Surrogate-model predictions

[surrogate r2SCAN+rVV10] Pmn21 AgCu2PS4(010) on P-3m1 CaZn2P2(10-11): work of separation per unit area = 0.5 J/m2
[surrogate r2SCAN+rVV10] P63mc MoN(10-10) on Pnma FeB(210): work of separation per unit area = 3.3 J/m2